# Machine-learning estimates for real and hypothetical materials (not first-principles results)

Calculations on the (20-1) As2 O7 Th1 surface in C2/m with ML-r²SCAN+rVV10 yield an ionization potential (IP) of 8.0 eV.